Surrogate-model predictions

alpha-quartz silica, vanadium interstitial defect paired with an arsenic dopant on a silicon site by surrogate DFT-HSE06 => binding energy (positive if they attract) (As_Si(-1) + vanadium_i(-1) → As_Si–vanadium_i(-2)) 0.83 eV
zinc-blende GaP, nearest-neighbour configuration of the In_Ga substitutional defect and Se occupying one P site by ML-estimated HSE06 => association energy for In_Ga(0) + Se_P(+1) → In_Ga–Se_P(+1) 0.03 eV
anatase TiO2, complex of the Ti vacancy and a vacancy on the Ti site by ML-estimated HSE06 => binding energy (positive if they attract) (Fermi level at the conduction band's bottom) -0.94 eV
rock-salt MgO, substitutional Sc on the Mg site next to the As-on-Mg substitution by ML-estimated HSE06 => fixed-charge binding energy (q = -2) 1.32 eV
diamond cubic Si (Fd-3m), P on Si's site next to interstitial vanadium (V, which isn't a vacancy) by surrogate HSE06 hybrid DFT (remark: shallow levels aren't counted) => (+/2+) double donor level above the valence band 0.49 eV
monoclinic ZrO2 (P21/c), Fe_i-O_i complex by surrogate HSE06 => Fermi-level-dependent binding energy at the conduction band's bottom 0.09 eV
bixbyite In2O3, Sr on In's site next to interstitial F by ML-estimated HSE06 => binding energy (positive if they attract) (between neutral defects) 0.87 eV
HfO2 (Pca21), nearest-neighbor pair of substitutional Se on the O sublattice and a Lu atom occupying a Hf site by ML-HSE06 (remark: shallow levels aren't counted) => -1/-2 thermodynamic level (from VBM) 5.88 eV
zinc-blende BAs, Ti on B's site next to interstitial Fe by ML-predicted HSE06 (remark: shallow levels aren't counted) => +2/+1 ionization level above the VBM 0.35 eV
4H-SiC, Li_i-Na_i complex by ML-predicted HSE06 => energy released by the reaction Li_i(+1) + Na_i(+1) → Li_i–Na_i(+2) -0.16 eV
InGaZnO4 (P2/m), first-neighbour pair formed by Hf occupying one Ga site and substitutional B on the In site, an ordered alloy by surrogate HSE06 (remark: shallow levels aren't counted) => energy of the +2/+1 transition above the valence band top 0.07 eV
θ-Al2O3, Zr on Al's site next to interstitial Be by ML-predicted HSE06 => pair binding energy at total charge +1 1.09 eV
cubic GaAs, Al on the Ga site paired with Be at a Ga site by surrogate HSE06 => binding energy, neutral complex from neutral partners -0.02 eV
HfZrO4 (Pc), migration of interstitial Fe, ordered ferroelectric, charge +2 by ML-estimated r2SCAN => migration barrier 2.59 eV
germanium, Mg on Ge's site next to a vacancy of Ge by surrogate HSE06 => binding energy (positive if they attract) (Mg_Ge(-2) + v_Ge(0) → Mg_Ge–v_Ge(-2)) 1.42 eV
β-Ga2O3, Nb_Ga-Sc_Ga complex by estimated HSE06 => binding energy (positive if they attract) (Nb_Ga(0) + Sc_Ga(0) → Nb_Ga–Sc_Ga(0)) 0.12 eV
zircon, ZrSiO4, complex of La on the Zr sublattice and Ga on the Zr sublattice at nearest-neighbour separation by estimated HSE06 => charge-conserving binding energy for Ga_Zr(-1) + La_Zr(-1) → Ga_Zr–La_Zr(-2) -0.05 eV
A-La2O3, complex of K at an interstitial site and Ba on the La sublattice at nearest-neighbour separation by surrogate HSE06 => binding energy of the -2 complex 0.13 eV
GeO2 (P42/mnm), Pd migration by the interstitial mechanism, rutile, charge +1 by estimated r2SCAN => long-range migration barrier 0.44 eV
orthorhombic Si2N2O, Lu_Si-V_N complex by surrogate HSE06 => defect-pair binding energy for Lu_Si(-1) + v_N(-1) → Lu_Si–v_N(-2) 0.49 eV
zinc-blende CdTe, Ba on Cd's site next to Hf on Cd's site by ML-predicted HSE06 => binding energy (positive if they attract) (between neutral defects) 0.06 eV
cubic Y2O3 (Ia-3), F interstitial paired with an extra, interstitial Fe atom by surrogate HSE06 (remark: shallow levels aren't counted) => transition level above valence band (+1/0) 2.51 eV
diamond, Be_C-K_i pair by surrogate HSE06 => energy gain upon Be_C(0) + K_i(+1) → Be_C–K_i(+1) 2.2 eV
wurtzite AlN, substitutional P on the Al sublattice beside substitutional Fe on the Al sublattice by surrogate HSE06 (remark: shallow levels aren't counted) => (+1/-1) level measured from the valence band maximum 4.31 eV
rutile SnO2, complex of magnesium replacing a tin atom and a fluorine interstitial by estimated HSE06 => equilibrium binding energy at the valence band's top 0.88 eV
β-Si3N4 (P63/m), nearest-neighbour configuration of substitutional Nb on the Si site and substitutional Y on the Si site by ML-predicted HSE06 => binding energy (positive if they attract) (Nb_Si(-1) + Y_Si(-1) → Nb_Si–Y_Si(-2)) -0.23 eV
ZnS (F-43m), interstitial Co, q = 0, zinc-blende by ML-HSE06 => diffusion barrier 0.47 eV